Estimates, from a fitted model

Columns: ML-estimated volume per atom [Å³]; ML-estimated compression modulus [GPa]; ML-estimated heat of formation [eV/atom]
Ba4MoO12Y3 15.55 120 -3.30
Hg2Li 19.82 38 -0.33
Os7C19TeSe19 22.4 18 0.29
WGa2Ge2O10 12.30 110 -2.06
LiRbTe 32.4 19 -1.22
monoclinic Tl0.5Rb0.5CuHSeO5 (P21/m) 13.61 40 -1.03
CuEr2SrO5 12.92 140 -3.11
Pb4K2S9 26.6 25 -0.55